Rough figures, taken from calculations and perturbed at random

When W in place of one Mo atom next to interstitial H in bulk 2H-MoS2 is calculated with approximate HSE06, the 0/-1 level, VBM-referenced is 0.92 eV.
When B on Al's site next to interstitial H in wurtzite AlN is calculated with approximate HSE06, the +1/-1 charge-state transition energy above the VBM is 4.3 eV.
We ran approximate HSE06 on Si on B's site next to interstitial H in h-BN [P63/mmc] and found that its transition level above valence band (+2/0) is 1.55 eV.
When S on the O site beside La substituting for Hf in m-HfO2 is calculated with approximate HSE06 (remark: La_Hf–S_O(+5) may not be converged; the host may rearrange around La_Hf–S_O(+3); the host may rearrange around La_Hf–S_O(+5); a level of La_Hf–S_O may be missing), the +5/+3 ionization level above the VBM is 1.02 eV.
We ran approximate HSE06 on S on O's site next to interstitial H in monoclinic Ga2O3 (remark: at or just beyond a band edge in HSE06) and found that its thermodynamic charge transition level (+1/-1) from the valence band is 4.81 eV.
When a single P atom replacing Si adjacent to the Si vacancy in 4H-SiC is calculated with approximate HSE06 (remark: P_Si–v_Si can rearrange into a lower defect), the location of ε(-2/-3) above the valence band edge is 2.64 eV.
When an interstitial H atom with substitutional F on the O site as its nearest neighbour in cubic Y2O3 is calculated with approximate HSE06, the transition level above valence band (+2/0) is 3.06 eV.
When Zr on the Al sublattice immediately neighbouring Ti at a site normally held by Al in alpha-Al2O3 is calculated with approximate HSE06, the transition level above valence band (0/-1) is 6.75 eV.
We ran approximate HSE06 on Cl on Te's site next to P on Te's site in zinc-blende CdTe [F-43m] (remark: the host may rearrange around Cl_Te–P_Te(+2)) and found that its transition level above valence band (+2/0) is -0.03 eV.
We ran approximate HSE06 on Zr on Sc's site next to interstitial H in bixbyite Sc2O3 and found that its transition level above valence band (+2/0) is 3.35 eV.
We ran approximate HSE06 on substitutional Ti on the Hf sublattice in HfSiO4 [I41/amd] and found that its transition level above valence band (0/-1) is 3.77 eV.
When a H_i interstitial next to an O interstitial in InGaZnO4 [P2/m] (an ordered alloy) is calculated with approximate HSE06, the location of ε(+2/+1) above the valence band edge is 0.36 eV.